Estimates for ideal, clean interfaces

Task: estimate the estimated r²SCAN+rVV10 result for the CdO (100) [Fm-3m]/Cs2P3 (111) [Fmmm] interface.
Answer: ideal work of separation (W_sep) 0.44 J m-2

Task: estimate the estimated r²SCAN+rVV10 result for the Pb (111)–RuSi (110) interface (remark: this method has passed no lab check, and failed one on pairs that react).
Answer: separation work 1.52 J m-2

Task: estimate the estimated r²SCAN+rVV10 result for the Cu3Sn (001) [Pmmn]/Ag (100) [Fm-3m] interface.
Answer: ideal work of separation (W_sep) 1.76 J m-2

Q: What does estimated r²SCAN+rVV10 give for the Sr (0001) [P63/mmc]/WS2 (0001) [P63/mmc] interface (remark: this method failed a lab check: work of separation)?
A: The ideal work of separation (W_sep) is 1.11 J m-2.

Q: What does estimated r²SCAN+rVV10 give for the Ti2C (100) [Fd-3m]/LaS (100) [Fm-3m] interface?
A: The ideal work of separation (W_sep) is 1.61 J m-2.

Q: What does estimated r²SCAN+rVV10 give for the Co2AlSi2 (11-20) [P-3m1]/SnO2 (100) [P42/mnm] interface (remark: this method failed a lab check: work of separation)?
A: The ideal work of separation (W_sep) is 2.29 J m-2.

Task: estimate the estimated r²SCAN+rVV10 result for the LiZn (111) [Fd-3m]/Cs2GeF6 (111) [Fm-3m] interface (remark: this method failed a lab check: work of separation).
Answer: ideal work of separation (W_sep) 0.45 J m-2

Task: estimate the estimated r²SCAN+rVV10 result for the Pd3Te2 (010) [Cmcm]/YbSi2 (10-11) [P6/mmm] interface.
Answer: ideal work of separation (W_sep) 2.06 J m-2

Q: What does estimated r²SCAN+rVV10 give for the AgScSe2 (10-12) [P-3m1]/CaGa2As2 (10-14) [R-3m] interface?
A: The ideal work of separation (W_sep) is 1.11 J m-2.

Q: What does estimated r²SCAN+rVV10 give for the La (001)–C-terminated Ti3AlC (001) interface (remark: this method has passed no lab check, and failed one on pairs that react)?
A: The separation work is 2.08 J m-2.

Q: What does estimated r²SCAN+rVV10 give for the Sc (0001)–HfC (001) interface (remark: this method has passed no lab check, and failed one on pairs that react)?
A: The separation work is 2.81 J m-2.

Q: What does estimated r²SCAN+rVV10 give for the PdGe (101) [Pnma]/BeO (10-10) [P63mc] interface (remark: this method failed a lab check: work of separation)?
A: The ideal work of separation (W_sep) is 0.75 J m-2.

Q: What does estimated r²SCAN+rVV10 give for the Hf2Si (101) [I4/mcm]/LiTl (100) [Pm-3m] interface?
A: The ideal work of separation (W_sep) is 2.12 J m-2.

Q: What does estimated r²SCAN+rVV10 give for the ErMg (111) [Pm-3m]/Mg (0001) [P63/mmc] interface?
A: The ideal work of separation (W_sep) is 1.71 J m-2.

Task: estimate the estimated r²SCAN+rVV10 result for the SrPd2 (100) [Fd-3m]/YIr2 (110) [Fd-3m] interface.
Answer: ideal work of separation (W_sep) 2.86 J m-2

Task: estimate the estimated r²SCAN+rVV10 result for the PrB6 (111) [Pm-3m]/Ti (10-11) [P63/mmc] interface.
Answer: ideal work of separation (W_sep) 3.77 J m-2

Task: estimate the estimated r²SCAN+rVV10 result for the LaBi (100) [Fm-3m]/Ba3P14 (010) [P21/c] interface (remark: this method failed a lab check: work of separation).
Answer: ideal work of separation (W_sep) 0.54 J m-2

Task: estimate the estimated r²SCAN+rVV10 result for the Au (100) [Fm-3m]/NdZn (110) [Pm-3m] interface.
Answer: ideal work of separation (W_sep) 2.91 J m-2

Q: What does estimated r²SCAN+rVV10 give for the Pt (001)–TaC (110) interface (remark: this method has passed no lab check, and failed one on pairs that react)?
A: The separation work is 4.96 J m-2.

Q: What does estimated r²SCAN+rVV10 give for the Sb (0001)–SrMoO3 (110) interface (remark: this method has passed no lab check, and failed one on pairs that react)?
A: The separation work is 0.55 J m-2.

Q: What does estimated r²SCAN+rVV10 give for the Mo2C (010) [Pbcn]/RuAl2 (001) [Fddd] interface (remark: this method failed a lab check: work of separation)?
A: The ideal work of separation (W_sep) is 3.86 J m-2.

Task: estimate the estimated r²SCAN+rVV10 result for Fm-3m YP(100) on P4/mmm BaNb4O6(001).
Answer: ideal work of separation (W_sep) 1.71 J m-2

Task: estimate the estimated r²SCAN+rVV10 result for P-6m2 MoC(11-20) on P-3m1 PtTe2(0001).
Answer: ideal work of separation (W_sep) 1.45 J m-2

Task: estimate the estimated r²SCAN+rVV10 result for Pm-3n V3Si(100) on Fm-3m HfC(100).
Answer: ideal work of separation (W_sep) 3.52 J m-2

Task: estimate the estimated r²SCAN+rVV10 result for the Ge (110) [Fd-3m]/Ag2SO4 (011) [Fddd] interface.
Answer: ideal work of separation (W_sep) 1.11 J m-2

Q: What does estimated r²SCAN+rVV10 give for the Ni2B (110) [I4/mcm]/Sr (10-10) [P63/mmc] interface?
A: The ideal work of separation (W_sep) is 3.05 J m-2.

Q: What does estimated r²SCAN+rVV10 give for P6/mmm NbAu2(10-10) on R-3m CsICl2(10-11) (remark: this method failed a lab check: work of separation)?
A: The ideal work of separation (W_sep) is 2.63 J m-2.

Q: What does estimated r²SCAN+rVV10 give for P63/mmc Co(0001) on R-3m KPrS2(10-14) (remark: this method failed a lab check: work of separation)?
A: The ideal work of separation (W_sep) is 1.19 J m-2.

Task: estimate the estimated r²SCAN+rVV10 result for the Ti3Se4 (11-20) [P63/m]/ZrH2 (101) [I4/mmm] interface.
Answer: ideal work of separation (W_sep) 1.05 J m-2

Task: estimate the estimated r²SCAN+rVV10 result for the FeRh (110) [Pm-3m]/TiC (100) [Fm-3m] interface.
Answer: ideal work of separation (W_sep) 3.14 J m-2

Q: What does estimated r²SCAN+rVV10 give for the In (110) [I4/mmm]/SiO2 (01-11) [P3221] interface (remark: this method failed a lab check: work of separation)?
A: The ideal work of separation (W_sep) is 0.95 J m-2.

Task: estimate the estimated r²SCAN+rVV10 result for the Li (100) [Im-3m]/CaWO4 (001) [I41/a] interface (remark: this method failed a lab check: work of separation).
Answer: ideal work of separation (W_sep) 0.95 J m-2